# Properties predicted by machine learning for real and hypothetical materials

Calculations on SrTiSb (No. 139) with ML-r²SCAN yield a G-modulus of 32 GPa.

With ML-r²SCAN+D3, we obtain for amorphous Ge26As17Se43Te14 (remark: a learned potential made the glass) a formation energy of -0.1 eV/atom.

Calculations on YPd8P2(112) (No. 12) with ML-RPBE yield a H adsorption energy (RPBE) of -0.3 eV.

Calculations on a film of MgB2 on AlGaSb2(110) with ML-r²SCAN with HSE06 band edges (remark: this method failed a lab check) yield an n-type barrier height of 0.4 eV.

With ML-r²SCAN, we obtain for Na2TlW2Mo2O12 (P42/nnm) a bare plasma frequency ωpl of 3.5 eV.

With ML-r²SCAN, we obtain for TiFe3CuNi3(100) (No. 123) a specific surface energy of 2.3 J m-2.

Calculations on BaNiLa2O2F6 (No. 160) with ML-r²SCAN, quasi-harmonic to first order yield a mean linear thermal expansion coefficient at 300 K from r2SCAN of 17 ppm/°C.

Calculations on Gd2Co3Zn14 (No. 166) with ML-r²SCAN yield an incompressibility of 103 GPa.

Calculations on crystalline W3ZrN4 on amorphous ZrO2 with ML-r²SCAN (remark: a learned potential made the glass) yield an unrelaxed work of separation of 1.6 J m-2.

With ML-HSE06+SOC, we obtain for In0.5625Al0.1875Ga0.25As/InAs on GaSb(001) (remark: this method failed a lab check) a valence band offset Ev(In0.5625Al0.1875Ga0.25As) − Ev(InAs) of 0.0 eV.

Calculations on the junction between MgS0.8125Te0.1875 and In0.625Al0.375As, coherently strained to (001)-oriented GaSb with ML-HSE06+SOC (remark: this method failed a lab check) yield a valence band offset Ev(MgS0.8125Te0.1875) − Ev(In0.625Al0.375As) of -1.2 eV.

Calculations on Y2W2O9(010) (No. 2) (from the bulk band edges) with ML-HSE06 yield a VBM depth below vacuum of 8.4 eV.

With ML-r²SCAN, we obtain for Al and W on each other's sites in W3Al (Pm-3n) (charge: 0) an E_f (close antisite pair) of 2.2 eV.

With ML-HSE06+SOC, we obtain for the junction between Zn0.1875Cd0.3125Mg0.5S and In0.0625Ga0.9375P0.6875Sb0.3125, coherently strained to (001)-oriented GaAs (remark: this method failed a lab check) a conduction band offset Ec(In0.0625Ga0.9375P0.6875Sb0.3125) − Ec(Zn0.1875Cd0.3125Mg0.5S) of 0.2 eV.

Calculations on ordered Ge0.125Si0.875C (No. 186) with ML-PBEsol yield a predicted band-gap energy of 2.1 eV.

With ML-r²SCAN+rVV10 with HSE06 band edges, we obtain for the BaMoO3(110)/Bi2Sn2O7(110) interface (remark: this method failed a lab check) an n-type barrier height of 0.4 eV.

Calculations on a film of YSi on CdTe(001) with ML-r²SCAN yield an interfacial energy of -0.3 J m-2.

With ML-r²SCAN+rVV10, we obtain for amorphous Ti98Hf2 oxide (remark: a learned potential made the glass) a density of 4.1 g/cm^3.

Calculations on TlSn5Te8 (No. 12) with ML-r²SCAN+rVV10 yield a G-modulus of 12 GPa.

With ML-r²SCAN, we obtain for a film of GdSi2 on 6H-SiC(000-1) an interfacial energy of 1.5 J m-2.

Calculations on the amorphous SiO2/HfO2 interface with 3.6×10¹⁴ cations per cm² (50% Hg, 50% Gd) added as an oxide layer with ML-r²SCAN (remark: a learned potential made the glass; this method failed a lab check; the HfO2 is largely crystalline) yield a ΔVt of -0.69 V.

Calculations on CaNiCr2O8 (No. 148) with ML-r²SCAN (remark: without LO-TO splitting) yield a highest optical phonon frequency at Γ of 974 1/cm.

With ML-HSE06 with spin-orbit coupling where it matters, averaged at 300 K, over all directions, we obtain for CsGa2AsS2 (No. 119) a ⟨mh*⟩ (HSE06) of 0.8 m_0.

With ML-HSE06, we obtain for selenium-site fluorine in La4N2Se3 (No. 15) (remark: further charges may be stable) a donor level (0/+) above Ev of 2.4 eV.